ML-PBEsol predicts that orthorhombic Be₂Sr₃Rh₂Pd₂Ge₄H₅F in Imm2 has an E_form of -0.76 eV atom⁻¹.